Surrogate-model predictions

Fd-3m ZrW2(100) on Fm-3m CoSi2(111) was studied in ML-estimated r²SCAN+rVV10, where its work of separation equals 4.25 J/m². Within ML-estimated r²SCAN+rVV10, cubic YZn (100)/orthorhombic trinickel boride (001) is found to have a work of separation of 4 J/m². P42/mnm MoO2(100) on Pnma SrCaGe(001) was studied in ML-estimated r²SCAN+rVV10 (remark: this method failed a lab check: work of separation), where its work of separation equals 1.6 J/m². tetragonal RuIn3 (101)/silica (100) (P4_12_12) was studied in ML-estimated r²SCAN+rVV10, where its work of separation equals 2.46 J/m².